## melt-quenched amorphous Se-Ga-Sb (41 at.% Ga and 18 at.% Sb, balance Se)
ML-r2SCAN+rVV10 results
remark: a learned potential made the glass
volumetric mass density: 5.19 g/cm³

## melt-quenched amorphous Si-Ca-Al-O (cation ratio Si:Ca:Al = 80:11:9)
ML-r2SCAN+rVV10 results
remark: a learned potential made the glass
volumetric mass density: 2.38 g/cm³

## melt-quenched amorphous lanthanum zirconium magnesium strontium oxide (La$_{0.38}$Zr$_{0.36}$Mg$_{0.16}$Sr$_{0.1}$O$_{1.55}$)
ML-r2SCAN+rVV10 results
remark: a learned potential made the glass
volumetric mass density: 5.43 g/cm³

## a-Co-B-Al (27 at.% B and 8 at.% Al, balance Co)
ML-r2SCAN results
remark: a learned potential made the glass
volumetric mass density: 7.59 g/cm³

## melt-quenched amorphous bismuth phosphorus oxide (Bi$_{0.74}$P$_{0.26}$O$_{1.76}$)
ML-r2SCAN+rVV10 results
remark: a learned potential made the glass
volumetric mass density: 7.31 g/cm³

## melt-quenched amorphous Te-Si-Ge-O (cation ratio Te:Si:Ge = 60:25:15)
ML-r2SCAN+rVV10 results
remark: a learned potential made the glass
volumetric mass density: 4.69 g/cm³

## melt-quenched amorphous Bi-S-Ta (31 at.% S and 15 at.% Ta, balance Bi)
ML-r2SCAN+rVV10 results
remark: a learned potential made the glass
volumetric mass density: 7.84 g/cm³

## amorphous Ta21K18Te61
ML-r2SCAN+rVV10 results
remark: a learned potential made the glass
volumetric mass density: 6.06 g/cm³

## amorphous As12Ge10Se78
ML-r2SCAN+rVV10 results
remark: a learned potential made the glass
volumetric mass density: 4.24 g/cm³

## amorphous Si75Y16Al9 oxynitride with 64% N
ML-r2SCAN+rVV10 results
remark: a learned potential made the glass
volumetric mass density: 3.36 g/cm³

## amorphous Ge42Pb46S12
ML-r2SCAN+rVV10 results
remark: a learned potential made the glass
volumetric mass density: 7.10 g/cm³

## melt-quenched amorphous zinc aluminum oxide (Zn$_{0.5}$Al$_{0.5}$O$_{1.25}$)
ML-r2SCAN+rVV10 results
remark: a learned potential made the glass
volumetric mass density: 4.15 g/cm³